Output of a DFT surrogate for real and hypothetical materials (not simulated directly):

KSbO3/PbTiO3 interface, (001) orientation, at the in-plane lattice constant of LaScO3 | an ML model of a dielectric-dependent hybrid + SOC (remark: this method failed a lab check) | valence band offset Ev(KSbO3) − Ev(PbTiO3) -1.27 eV
Sc6Rh5Sn (Cmmm), (021) surface | ML-r2SCAN | work function Φ 3.47 eV